Fe2BiSbO8 (Imm2, no. 44) | ML-r2SCAN+U (remark: without LO-TO splitting) | highest-frequency Γ mode without LO–TO splitting 724 cm^-1
Ac2ScInO6 (P21/c) | ML-r²SCAN (remark: without LO-TO splitting) | highest-frequency Γ mode without LO–TO splitting 652 cm^-1
Y2Nb2CuBi2O12 (I-4m2) | ML-r2SCAN+U (remark: without LO-TO splitting) | highest-frequency Γ mode without LO–TO splitting 809 cm^-1
V3Ca5O13 (P6_3/m, no. 176) | ML-r2SCAN+U (remark: without LO-TO splitting) | highest-frequency Γ mode without LO–TO splitting 960 cm^-1
Ca2Ta3Sb3W2O20 (Pmc21) | ML-r2SCAN+rVV10 (remark: without LO-TO splitting) | highest-frequency Γ mode without LO–TO splitting 999 cm^-1
Bi2(CO3)3 (bismuth(III) carbonate) (I2_13, no. 199) | ML-r²SCAN (remark: without LO-TO splitting) | highest-frequency Γ mode without LO–TO splitting 1531 cm^-1
Ho2PbS4 (Pnma, no. 62) | ML-r2SCAN+rVV10 (remark: without LO-TO splitting) | highest-frequency Γ mode without LO–TO splitting 337 cm^-1
MnPO4 (P21/c) | ML-r2SCAN+U (remark: without LO-TO splitting) | highest-frequency Γ mode without LO–TO splitting 1179 cm^-1
CsOsO3 (Pmmm) | ML-r²SCAN (remark: without LO-TO splitting) | highest-frequency Γ mode without LO–TO splitting 761 cm^-1
Cr4InAgSe8 (F-43m, no. 216) | ML-r²SCAN (remark: without LO-TO splitting) | highest-frequency Γ mode without LO–TO splitting 284 cm^-1
Ca3EuSe4 (P6_3/mmc, no. 194) | ML-r2SCAN+rVV10 (remark: without LO-TO splitting) | highest-frequency Γ mode without LO–TO splitting 248 cm^-1
InCsCuO3 (Cm, no. 8) | ML-r2SCAN+rVV10 (remark: without LO-TO splitting) | highest-frequency Γ mode without LO–TO splitting 619 cm^-1
ZnCd2MgTe4 (I-4, no. 82) | ML-r²SCAN (remark: without LO-TO splitting) | highest-frequency Γ mode without LO–TO splitting 254 cm^-1
Sr2ZnSeO6 (Fm-3m) | ML-r2SCANh (remark: without LO-TO splitting) | highest-frequency Γ mode without LO–TO splitting 756 cm^-1
In4SiAgCl12F8 (P-1, no. 2) | ML-r2SCAN+rVV10 (remark: without LO-TO splitting) | highest-frequency Γ mode without LO–TO splitting 708 cm^-1
TaMnLi4O6 (C2, no. 5) | ML-r2SCAN+U (remark: without LO-TO splitting) | highest-frequency Γ mode without LO–TO splitting 743 cm^-1
InSeO3Br (P2_1, no. 4) | ML-r2SCAN+rVV10 (remark: without LO-TO splitting) | highest-frequency Γ mode without LO–TO splitting 814 cm^-1
CdMgSr3O5 (P2_1/c, no. 14) | ML-r²SCAN (remark: without LO-TO splitting) | highest-frequency Γ mode without LO–TO splitting 543 cm^-1
AuCa16Si7O32 (Cm, no. 8) | ML-r²SCAN (remark: without LO-TO splitting) | highest-frequency Γ mode without LO–TO splitting 1019 cm^-1
NbSe3 (niobium triselenide) (P2_1/m, no. 11) | ML-r2SCAN+rVV10 (remark: without LO-TO splitting) | highest-frequency Γ mode without LO–TO splitting 310 cm^-1
Sr5Si8O21 (P-31m, no. 162) | ML-PBE0 (remark: without LO-TO splitting) | highest-frequency Γ mode without LO–TO splitting 1072 cm^-1
AgCrO2 (silver chromite) (R-3m, no. 166) | ML-r2SCAN+U (remark: without LO-TO splitting) | highest-frequency Γ mode without LO–TO splitting 658 cm^-1
IrTiB (Pnma, no. 62) | ML-r²SCAN (remark: without LO-TO splitting) | highest-frequency Γ mode without LO–TO splitting 671 cm^-1
Ge2Se5 (C222_1, no. 20) | ML-r²SCAN (remark: without LO-TO splitting) | highest-frequency Γ mode without LO–TO splitting 332 cm^-1